{"formula": "K₂Sn(AsO₄)₂", "sg": "P3̄", "xc": "ML-r²SCAN", "static ε_r": 7}
{"formula": "Mg₂VIn₉Mo₃SO₂₄", "sg": "Cc", "xc": "ML-r2SCAN+U and HSE06", "static ε_r": 16}
{"formula": "Na2Cu3(SeO3)4·4H2O", "sg": "P21/c", "xc": "ML-r2SCANh", "static ε_r": 7}
{"formula": "SrY₂ZrN₄", "sg": "Fmm2", "xc": "ML-r²SCAN", "static ε_r": 36}
{"formula": "Bi₆Mo₃W₄O₂₆", "sg": "Pmn2₁", "xc": "ML-r2SCAN+U", "static ε_r": 41}
{"formula": "Sr₂SnTa₂WO₁₂", "sg": "P3", "xc": "ML-HSE06", "static ε_r": 15}
{"formula": "Al5Bi2Sb3Se15", "sg": "Pnma", "xc": "ML-r2SCAN+rVV10 and PBEsol+U", "static ε_r": 23}
{"formula": "Sr3Nd7Hf2Sc7O28", "sg": "I212121", "xc": "ML-r2SCAN and HSE06", "static ε_r": 23}